{"formula": "Mo2SrBaO6", "sg": "I4/mmm, No. 139", "xc": "ML-r2SCAN+U", "remark": "without LO-TO splitting", "highest zone-center phonon frequency [cm⁻¹]": 720}
{"formula": "(010) ordered AlSi1.5Ge5.5 surface", "sg": "P1, No. 1", "xc": "ML-r2SCAN", "surface energy [J/m²]": 1.19}
{"formula": "CoAl2Mg5Ge3", "sg": "Immm, No. 71", "xc": "ML-r2SCAN", "formation energy [eV per atom]": -0.16}
{"formula": "Na4Al8Cu3Te16Pd", "sg": "C2", "xc": "ML-HSE06", "predicted band gap [eV]": 0.66}